Estimated by a model fitted to DFT

* bixbyite In2O3 (space group Ia-3), B on In's site next to Ti on In's site: ML-estimated HSE (remark: shallow levels aren't counted) (2+/+) charge transition level above the VBM 0.48 eV